Estimates for ideal, clean interfaces

| formula | theory | remark | work of separation [J/m²] |
|---|---|---|---|
| cubic HfB12(100) grown on kesterite-type Cu2ZnSnS4(100) | ML-predicted r2SCAN+rVV10 | this method failed a lab check: work of separation | 2.11 |